Estimated by a model fitted to DFT

hexagonal Pt₂B(0001)/tetragonal Bi₂OS₂(001); ML-estimated r2SCAN+rVV10 (remark: this method failed a lab check: work of separation); W_sep: 1.18 J m⁻²
R3m Sb2TeSe2(0001) on P63/mmc InSe(0001); ML-estimated r2SCAN+rVV10; W_sep: 0.28 J m⁻²